Estimated by a model fitted to DFT

Within surrogate r2SCAN+rVV10, tetragonal PaAs2 (001) with a cubic ZrRh3 (111) overlayer is found to have a work of separation of 3.17 J m⁻².
Within surrogate r2SCAN+rVV10, α-ThSiO4 (100) with a hexagonal Ho (0001) overlayer (remark: this method failed a lab check: work of separation) is found to have a work of separation of 1.8 J m⁻².